Machine-learning estimates (not simulated directly)

When CsGa3Sb4 (C222) is calculated with ML-DFT-HSE06, the formation energy is -0.26 eV/atom.
When GaSn2F6 (R3) is calculated with ML-r2SCAN+U+rVV10, the formation energy is -2.42 eV/atom.
When La4Mg2In5Ni3Ru (Imma) is calculated with ML-DFT-r2SCAN, the formation energy is -0.44 eV/atom.
When Y2Pt4Zn5 (Pm) is calculated with ML-DFT-r2SCAN, the formation energy is -0.80 eV/atom.
We ran ML-DFT-r2SCAN on Ca4Rh2Ag (I4/mmm) and found that its formation energy is -0.29 eV/atom.
We ran ML-DFT-r2SCAN on Y4AgN (Pmmn) and found that its formation energy is -0.73 eV/atom.
We ran ML-DFT-r2SCAN on Y3Ru2Cd (P2/m) and found that its formation energy is -0.36 eV/atom.
We ran ML-DFT-r2SCAN on La2Zn4Al3Sn (P-4m2) and found that its formation energy is -0.46 eV/atom.